Cmcm CrB(021) on Pna21 CaSiN2(120) | ML-r²SCAN+rVV10 | shortest interfacial contact distance 1.65 angstrom
As4 Ge3 La2 Pd1 (space group No. 115) | ML-r2SCAN meta-GGA | reflectance at the local minimum of the reflection spectrum 48.7 %
Ag4 Al1 Y2 Zn3 (space group No. 115) | ML-r2SCAN meta-GGA | lowest plasma frequency ω_p 4.48 eV
Al1 F6 Rh1 (space group No. 2) | ML-r²SCAN+U shifted to the HSE06 gap | long-wavelength birefringence 0.029
Ga1 Mg4 Pd2 Sn1 (space group No. 187) | ML-r2SCAN meta-GGA | transverse wave speed c_T 2.77 km s⁻¹
B1 K1 Li2 N2 (space group No. 139) | ML-r2SCAN meta-GGA | ab-plane hole mass 2.02 m_0
In1 Sc3 Se6 (space group No. 36) | ML-DD-r²SCANH with spin-orbit coupling | E_g^dir − E_g (DD-r2SCANH) 0.222 eV
Al1 Au6 Sr1 (space group No. 9) | ML-r2SCAN meta-GGA | visible light transmittance of a 10 nm film 29.8 %
Ba3 Cl6 Ga1 In2 (space group No. 164) | ML-r2SCAN meta-GGA | imaginary dielectric function ε_2 (interband only) at 0.75 eV 0.97
Li1 Pa1 Pt1 Se3 (space group No. 63) | ML-r²SCAN+rVV10 shifted to the HSE06 gap | long-wavelength birefringence 0.51
In2 Mg2 Sr1 (space group No. 139) | ML-r2SCAN meta-GGA | reflectivity at 650 nm 64.6 %
Co1 Mn1 Pt1 (space group No. 164) | ML-r2SCAN meta-GGA | E 188 GPa
Ba2GaSbO6 (space group I4/m), interstitial H, in the growth that favours it most | ML-r²SCAN with HSE06 band edges (remark: further charges may be stable) | formation energy at the VBM for charge state +1 -1.21 eV
rhodium trifluoride (10-14) covered by potassium zinc fluoride (100) | ML-r²SCAN+rVV10 | interface dipole barrier -1.90 eV
Ba2 Cd1 P1 Sb1 (space group No. 11), at 300 K | ML-r²SCAN+rVV10 | lattice thermal conductivity of a polycrystal with 100 nm grains 1.07 W m⁻¹ K⁻¹
Au1 I4 K1 O12 (space group No. 5) | ML-r2SCAN meta-GGA | sub-bandgap reflectance 0.111